These calculated values have been blurred a little, so none is exact.

The approximate r2SCAN meta-GGA upper bound on the migration barrier (in all three dimensions) for interstitial bromine diffusion in fluorite-type calcium fluoride (singly negative) is 0.3 eV.
The binding energy (positive if they attract) (Si_Ga(+1) + v_O(0) → Si_Ga–v_O(+1)) for substitutional silicon on the gallium site adjacent to a missing oxygen atom in monoclinic gallium oxide, according to approximate HSE06 hybrid DFT, is about -1.01 eV.
For the top of the highest hop in which the guest moves for Cu migration by the vacancy mechanism in ZnTe (F-43m, zinc-blende, on Zn's site, paired with a vacancy of Zn, charge -2, unpaired electrons: 1) (remark: At the lowest form or the saddle a carrier is only weakly bound, and spreads over much of the supercell), the approximate r2SCAN meta-GGA value is about 1.05 eV.
Note on In in W at 750 K: free energy of segregation to grain boundaries with approximate r2SCAN meta-GGA is -1.3 eV.
The approximate r2SCAN meta-GGA number for the upper bound on the migration barrier (in all three dimensions) of interstitial iron diffusion in ordered ferroelectric HZO (net charge 0, unpaired electrons: 2) is 2.8 eV.
Within approximate HSE06 + spin-orbit coupling, the electron barrier from the first layer into the second for Zn0.5Mg0.5S/Zn0.6875Mg0.3125S on GaAs(001) comes to -0.08 eV.
With the approximate r2SCAN meta-GGA functional, the migration barrier (within the (0 0 1) plane) for interstitial hydrogen diffusion in bulk 2H-tungsten diselenide (singly positive) works out to 0.74 eV.
With approximate r2SCAN meta-GGA, the solute-vacancy binding energy (positive if they attract) for diffusion of the Nb_{Ag}-v_{Ag} complex in fcc silver is about 0.0 eV.
For the binding energy (positive if they attract) (between neutral defects) of substitutional gallium on the aluminum site adjacent to substitutional silicon on the aluminum site in θ-alumina, approximate HSE06 hybrid DFT yields about 0.60 eV.
The value we adopt for the approximate r2SCAN meta-GGA top of the highest hop in which the guest moves of Mg migration by the vacancy mechanism in ZrO2 (P21/c, monoclinic, on Zr's site, paired with a vacancy of Zr, charge -6) (remark: The guest and the vacancy have formal charges of one sign, so they may repel, and be kept together only by the definition) is about 1.52 eV.
The short answer is that the approximate r²SCAN+rVV10 work of separation for InGaAs2(100) [zincblende (110)] on a SiO2(100) (P4_12_12) substrate is about 1.6 J/m².
For Pb_Ge at the GaAs/Ge(110) heterointerface (incorporated dose: 1.46x10^14 at/cm2), we find the approximate r2SCAN meta-GGA shift of the band offsets (GaAs less Ge) to be 0.06 eV.
